Surrogate-model predictions

SiC (F-43m), vacancy-mediated Fe_Si (V_Si partner) in charge state +3, 3C / estimated r2SCAN / energy barrier for diffusion (excluding formation): 5.89 eV
germanium, Bi on Ge's site next to interstitial Na / estimated HSE06 / binding energy (positive if they attract) (Bi_Ge(+1) + Na_i(+1) + 2 e⁻ → Bi_Ge–Na_i(0)): 0.08 eV
Si-I, As on Si's site next to O on Si's site / ML-predicted HSE06 / pair binding energy at total charge +1: 1.24 eV
zinc-blende GaAs (F-43m), Mg on Ga's site next to Mg on Ga's site / surrogate HSE06 / binding energy (Fermi level at the conduction band's bottom): -0.32 eV
rhombohedral LaAlO3, single Zn atom replacing La paired with a single Al atom replacing La at nearest-neighbour distance / ML-predicted HSE06 (remark: shallow levels aren't counted) / location of ε(+2/+1) above the valence band edge: 0.37 eV
monoclinic ZrO2 (P21/c), complex of interstitial Li and the W_Zr substitutional defect at nearest-neighbour separation / ML-HSE06 / binding energy (positive if they attract) (W_Zr(+2) + Li_i(+1) → W_Zr–Li_i(+3)): -0.1 eV
rutile TiO2, extra O atom between lattice sites directly beside the In-on-Ti substitution / ML-predicted HSE06 (remark: shallow levels aren't counted) / thermodynamic -1/-3 level above the valence band: 1.99 eV
α-quartz SiO2, Cu_i interstitial paired with an extra, interstitial Fe atom / ML-HSE06 / fixed-charge binding energy (q = +4): -2.57 eV
β-Ga2O3, P_O substitutional defect paired with Ca at a site normally held by Ga at nearest-neighbour distance / ML-estimated HSE06 / fixed-charge binding energy (q = -1): -0.22 eV
bulk 2H-WSe2, nearest-neighbour pair of one La atom in place of a host W atom and Si occupying one W site / ML-estimated HSE06 (remark: shallow levels aren't counted) / E(0/-1) − E_VBM: 0.43 eV
hexagonal La2O3 (P-3m1), nearest-neighbor pair of an O vacancy and a Se atom occupying an O site / surrogate HSE06 (remark: shallow levels aren't counted) / transition level above valence band (-2/-3): 5.3 eV
2H-MoS2 (P63/mmc), Re-on-Mo substitution paired with a single Na atom replacing Mo at nearest-neighbour distance / ML-predicted HSE06 (remark: shallow levels aren't counted) / 0/-1 ionization level above the VBM: 0.26 eV
rock-salt MgO, one Sn atom in place of a host Mg atom adjacent to H at an interstitial site / ML-HSE06 (remark: shallow levels aren't counted) / ε(0/-1) above the valence band maximum: 5.22 eV
antiferrodistortive SrTiO3, Ag_Sr-Si_Sr complex / ML-estimated HSE06 / binding energy of the complex formed via Ag_Sr(0) + Si_Sr(+2) → Ag_Sr–Si_Sr(+2): 0.26 eV
InGaZnO4 (P2/m), substitutional W on the In sublattice beside Ta substituting for Ga, an ordered alloy / surrogate HSE06 / binding energy (positive if they attract) (Ta_Ga(+2) + W_In(+3) → Ta_Ga–W_In(+5)): -1.37 eV
m-HfO2, extra N atom between lattice sites and F at an interstitial site on neighbouring sites / estimated HSE06 / defect-pair binding energy for F_i(-1) + N_i(+1) → F_i–N_i(0): 1.02 eV